ML-r2SCAN gives ZnRhNbMg in F-43m, no. 216 a (k_t²)_max of 0.3 %.
ML-r2SCAN+rVV10 and r2SCAN predicts that GaBiTe in Pm, no. 6 has a (k_t²)_max of 3.6 %.
ML-r2SCAN gives Ga2Ag2Se3S in C2, no. 5 a (k_t²)_max of 0.9 %.
ML-r2SCAN gives Sr2YAlBiSe6 in C2 a (k_t²)_max of 3.3 %.